Predictions of a model fitted to DFT for materials that may not exist (not calculations)

With ML-r²SCAN, we obtain for Li7Ti12NbO30 [R3] a compression modulus of 147 GPa. Calculations on the magnesium chromium oxide Mg6CrO7 [C2/m, #12] with ML-HSE06 yield an estimated bandgap energy of 2.90 eV. Calculations on Ag(110)/SnS2 monolayer with ML-r2SCAN+rVV10 yield an unrelaxed work of adhesion of 0.93 J m-2. Calculations on monolayer SnS2 on Ti2CCl2 with ML-r2SCAN+rVV10 yield an unrelaxed work of adhesion of 0.23 J m-2.